Sr8CuBi11Te18Pb9 in P32 / ML-r2SCAN+SOC / r2SCAN-calculated gap including spin-orbit effects 0.3 eV
Sr2MnUSe6 in P2_1/c / ML-r2SCAN+SOC / r2SCAN-calculated gap including spin-orbit effects 0.4 eV
Tl6FBr5 in C2/m / ML-r2SCAN+SOC / r2SCAN-calculated gap including spin-orbit effects 2.2 eV
BiGaO3 in R-3 / ML-r2SCAN+SOC / r2SCAN-calculated gap including spin-orbit effects 3.2 eV